TiVTe<sub>4</sub> (space group C2/m, No. 12) was studied in ML-r2SCAN+rVV10, where its DOS at the Fermi level equals 0.407 per eV per atom.
SrRu<sub>2</sub>Al<sub>2</sub> (space group I4/mmm, No. 139) was studied in ML-r²SCAN, where its DOS at the Fermi level equals 0.473 per eV per atom.
Cu<sub>2</sub>Ir<sub>4</sub>Ru<sub>3</sub>Rh (space group P6<sub>3</sub>mc, No. 186) was studied in ML-r²SCAN, where its DOS at the Fermi level equals 0.80 per eV per atom.
Within ML-r²SCAN, FeNi7Al2 (space group P-1) is found to have a DOS at the Fermi level of 0.73 per eV per atom.